Estimated by a model fitted to DFT

formula, functional, remark, result
orthorhombic P (010) grown on tetragonal ZnGeAs₂ (110), estimated r²SCAN+rVV10, -, work per unit area to separate the interface into two free surfaces 0.25 J m-2
orthorhombic PtGeSe (010) grown on cubic CsF (100), estimated r²SCAN+rVV10, -, work per unit area to separate the interface into two free surfaces 0.29 J m-2
cubic Pd (100) grown on cubic YPt₃ (110), estimated r²SCAN+rVV10, -, work per unit area to separate the interface into two free surfaces 3.94 J m-2
monoclinic TaSb₂ (001) grown on cubic YNi₂ (100), estimated r²SCAN+rVV10, -, work per unit area to separate the interface into two free surfaces 2.98 J m-2
tetragonal NdOCl (001) grown on hexagonal WS₂ (0001), estimated r²SCAN+rVV10, -, work per unit area to separate the interface into two free surfaces 0.23 J m-2
orthorhombic Ba₃GeO (010) grown on cubic RbI (110), estimated r²SCAN+rVV10, -, work per unit area to separate the interface into two free surfaces 0.47 J m-2
cubic LaPt₂ (100) grown on monoclinic ZrTe₃ (001), estimated r²SCAN+rVV10, -, work per unit area to separate the interface into two free surfaces 1.59 J m-2
film of V (110) on graphite-structured C (0001), estimated r²SCAN+rVV10, this method failed its lab check, reversible work per unit area to separate the interface into two free surfaces 1.75 J m-2
hexagonal CdS (101̄0) grown on rhombohedral Th₃N₄ (011̄5), estimated r²SCAN+rVV10, -, work per unit area to separate the interface into two free surfaces 0.83 J m-2
C2/m Nb2Se(100) on P-4m2 AlGaAs2(112) [zincblende (110)], estimated r²SCAN+rVV10, this method failed a lab check: work of separation, work per unit area to separate the interface into two free surfaces 1.08 J m-2
P4/mmm FeNi(100) on Pa-3 MgTe2(110), estimated r²SCAN+rVV10, this method failed a lab check: work of separation, work per unit area to separate the interface into two free surfaces 1.9 J m-2
P212121 BaSiO3(001) on Pnma MgB4(001), estimated r²SCAN+rVV10, -, work per unit area to separate the interface into two free surfaces 1.41 J m-2
tetragonal Cu₂HgGeS₄ (001) grown on tetragonal Cu₂ZnSnS₄ (100), estimated r²SCAN+rVV10, -, work per unit area to separate the interface into two free surfaces 0.57 J m-2
cubic PdAs₂ (111) grown on trigonal V₆C₅ (0001), estimated r²SCAN+rVV10, -, work per unit area to separate the interface into two free surfaces 3.13 J m-2
orthorhombic Nb₅B₆ (010) grown on tetragonal WSi₂ (101), estimated r²SCAN+rVV10, -, work per unit area to separate the interface into two free surfaces 4.2 J m-2
rhombohedral GeTe (112̄0) grown on cubic BaSnO₃ (100), estimated r²SCAN+rVV10, -, work per unit area to separate the interface into two free surfaces 1.03 J m-2
cubic Nb₃Ge (111) grown on tetragonal YVO₄ (100), estimated r²SCAN+rVV10, this method failed a lab check: work of separation, work per unit area to separate the interface into two free surfaces 1.82 J m-2
orthorhombic Na₂PtO₂ (011) grown on tetragonal Ag₄SiO₄ (110), estimated r²SCAN+rVV10, -, work per unit area to separate the interface into two free surfaces 1.45 J m-2
film of Re (0001) on NbSi₂ (0001), estimated r²SCAN+rVV10, "this method has passed no lab check, and failed one on pairs that react", reversible work per unit area to separate the interface into two free surfaces 4.54 J m-2
orthorhombic PtGe₂ (101) grown on hexagonal BaAgP (101̄0), estimated r²SCAN+rVV10, this method failed a lab check: work of separation, work per unit area to separate the interface into two free surfaces 1.09 J m-2
hexagonal YSF (101̄0) grown on cubic LiBr (110), estimated r²SCAN+rVV10, -, work per unit area to separate the interface into two free surfaces 0.44 J m-2
hexagonal MoP (0001) grown on cubic Si (111), estimated r²SCAN+rVV10, this method failed a lab check: work of separation, work per unit area to separate the interface into two free surfaces 4.31 J m-2
orthorhombic ZrSi₂ (010) grown on trigonal TiSe₂ (0001), estimated r²SCAN+rVV10, -, work per unit area to separate the interface into two free surfaces 1.86 J m-2
orthorhombic FeAl₃Si₂ (001) grown on tetragonal Pa (110), estimated r²SCAN+rVV10, -, work per unit area to separate the interface into two free surfaces 3.24 J m-2
Fm-3m Rb2Se(110) on Pmmn CrSBr(001), estimated r²SCAN+rVV10, -, work per unit area to separate the interface into two free surfaces 0.27 J m-2
hexagonal NbGe₂ (101̄0) grown on W (110) (Im3̄m), estimated r²SCAN+rVV10, -, work per unit area to separate the interface into two free surfaces 4.04 J m-2
Fm-3m Cu(111) on Fm-3m Rb2O(110), estimated r²SCAN+rVV10, this method failed a lab check: work of separation, work per unit area to separate the interface into two free surfaces 0.89 J m-2
R-3m KLaO2(0001) on Fdd2 Ba3P4(010), estimated r²SCAN+rVV10, -, work per unit area to separate the interface into two free surfaces 0.55 J m-2
cubic CaS (100) grown on monoclinic Ag₂SiS₃ (001), estimated r²SCAN+rVV10, -, work per unit area to separate the interface into two free surfaces 0.52 J m-2
Imma NiFe2O4(100) [spinel (110)] on F-43m LiAlSi(110), estimated r²SCAN+rVV10, -, work per unit area to separate the interface into two free surfaces 2.39 J m-2
hexagonal Cd (0001) grown on tetragonal MoO₂ (100), estimated r²SCAN+rVV10, -, work per unit area to separate the interface into two free surfaces 0.72 J m-2
Fm-3m YH2(111) on P63/mmc Hf(0001), estimated r²SCAN+rVV10, -, work per unit area to separate the interface into two free surfaces 2.22 J m-2